Formula & Space group & Functional & Theoretical density [g/cm³] \\
\hline
GaScZnO4 & Imma & ML-r2SCAN+U & 5.21 \\